Estimates from a network trained on simulations for materials that may not exist (not first-principles results).

ML-r2SCAN+rVV10 predicts that Cs$_2$LaGaBr$_6$ (No. 14) has an estimated minimum vertical gap between the valence and conduction bands of 3.4 eV.